Estimates, from a fitted model

Columns: ML-estimated band gap [electron volts]; ML-estimated heat conductivity [W/(m K)]; ML-estimated Debye temperature [kelvin]; ML-estimated formation enthalpy [eV/atom]; ML-estimated bulk modulus K [GPa]
AgYS2, 2.59 1.17 244 -1.6 61
Ca2MnSi2O7, 4.98 2.31 496 -3.2 100
Ga0.9Al0.1Sb, 0.84 12.5 273 -0.23 57
Bi5Li3Sb2S12, 1.03 0.68 210 -0.55 37
AgAu2Br7 (space group Fd-3m), 1.15 0.412 117 -0.23 18
Yb0.4Y0.6F3 (space group No. 62), 5.21 2.28 386 -4.3 90
Sr0.2Zn0.8GaAlTe4, 1.60 1.45 205 -0.62 32
ZnSiSb2, 1.18 12.8 280 -0.06 59
SnH5CI2.6Br0.4N2, 1.66 1.10 146 -0.31 10
CoO0.7I0.3, 2.02 4.83 249 -0.9 50
B0.999Sn0.001, 2.06 72 1439 -0.08 220
CdGa4S7, 3.42 1.97 281 -0.9 46
LiCoB14, 1.54 27.5 1087 -0.20 190
AlGa2Sb3, 1.06 13.4 279 -0.25 57
Te3SrBi, 0.32 0.67 168 -0.8 33
H3OBr, 5.99 1.39 233 -0.9 14
ZnO0.97F0.03, 3.33 24.5 415 -1.8 140
LaEuBS4, 2.04 1.36 274 -1.9 57
Cu2ZnGeS1.08Se2.92 (space group No. 31), 1.66 1.98 279 -0.47 72
Cs2SnI5.7Br0.3, 1.27 0.379 99.9 -1.1 10
In4Te2.25Se0.75, 0.48 0.60 172 -0.35 31
GeNBr0.96Cl0.04, 3.61 5.2 245 -0.40 30
Ga0.8In1.2HgS4, 2.53 1.24 216 -0.66 43
Si0.05Ge0.95Te2, 0.41 1.43 160 -0.11 22
In0.3Nd2.7SiSe6Cl, 2.11 0.70 225 -1.7 52
ReP2, 0.62 22.4 530 -0.47 220
Cs2Cd3Se4, 2.66 0.65 148 -1.0 23
TbV1.7BiP0.3O8, 2.71 2.06 360 -2.6 110
Be2.76Zn0.24N2, 4.08 16.2 1128 -1.2 210
In2Te1.5Se1.5, 1.34 0.88 162 -0.53 25
TiNiN2, 0.96 15.5 646 -0.9 200
Ba0.6Zn2.4V2S8, 1.55 0.99 268 -1.0 34